{"compound": "amorphous silicon aluminum lanthanum oxide (Al/(Si+Al+La) = 0.12, La/(Si+Al+La) = 0.04)", "method": "ML-r²SCAN", "remark": "a learned potential made the glass", "predicted band gap including tail states [eV]": 4.67}
{"compound": "RbHB2P2O9", "space_group": "P21/c", "method": "ML-r²SCAN", "enthalpy of formation [eV per atom]": -2.38}
{"compound": "V5ReN3", "space_group": "Cm, no. 8", "method": "ML-r²SCAN", "K_0 [GPa]": 291}
{"compound": "Sc5MgPd4", "space_group": "P4/mmm, no. 123", "method": "ML-r²SCAN", "Drude plasma energy ħΩ_p [eV]": 4.96}